According to an ML model of a learned potential, Se69Ge20Sb11 glass has a mass density of 4.29 g/cm³.

At the ML-r2SCAN with HSE06 band edges level, the Cu2As–AlN(0001) interface (remark: this method failed a lab check) shows an n-type Schottky barrier of 2.18 eV.